Surrogate-model predictions

According to estimated r2SCAN+rVV10, I-42m V3S(110) on F-43m ScPdSb(100) (remark: this method failed a lab check: work of separation) has a work of separation (WoS) of 1.86 J/m². According to estimated r2SCAN+rVV10, Pm-3m VIr3(100)/R-3m CuRhO2(01-12) (remark: this method failed a lab check: work of separation) has a work of separation (WoS) of 3.77 J/m². According to estimated r2SCAN+rVV10, P-3m1 Nd2O3(0001)/Pmn21 Cu2HgSiSe4(010) has a work of separation (WoS) of 0.73 J/m². At the estimated r2SCAN+rVV10 level, Pm-3m LaPd3(100)/F-43m GaSb(100) (remark: this method failed a lab check: work of separation) shows a work of separation (WoS) of 2.88 J/m².